ML-HSE06 gives SnNb2Si(PO4)6 (space group R3) an estimated SOC-corrected minimum direct gap of 4.69 eV.
ML-HSE06 predicts that monoclinic KTlPbO2 (space group C2/m) has an estimated SOC-corrected minimum direct gap of 2.23 eV.
ML-HSE06 predicts that SrPd(PO4)2 (space group C2/m) has an estimated SOC-corrected minimum direct gap of 2.88 eV.
ML-HSE06 gives orthorhombic K2PdTe2 (space group Immm) an estimated SOC-corrected minimum direct gap of 1.96 eV.
ML-HSE06 gives tetragonal Cs7Nb2Tl3In6Br36 (space group I-4) an estimated SOC-corrected minimum direct gap of 1.73 eV.
ML-GW (G0W0@r2SCAN) predicts that tetragonal In2TeP4 (space group I4/m) has an estimated SOC-corrected minimum direct gap of 1.75 eV.
ML-HSE06 gives monoclinic Al4Ga2Si3Te3 (space group P21) an estimated SOC-corrected minimum direct gap of 1.48 eV.
ML-r2SCAN+rVV10 gives tetragonal K8Hg2In5VTe16 (space group I-4m2) an estimated SOC-corrected minimum direct gap of 0.56 eV.
ML-HSE06 gives monoclinic CsAgHfS3 (space group P21/m) an estimated SOC-corrected minimum direct gap of 1.87 eV.
ML-HSE06 gives tetragonal Mg3ZnPdWO9 (space group I41/amd) an estimated SOC-corrected minimum direct gap of 2.61 eV.
ML-HSE06 predicts that monoclinic TlHfS2Cl (space group P21/m) has an estimated SOC-corrected minimum direct gap of 2.19 eV.
ML-HSE06 gives monoclinic Tl3Mg2PaTe6 (space group C2/m) an estimated SOC-corrected minimum direct gap of 1.29 eV.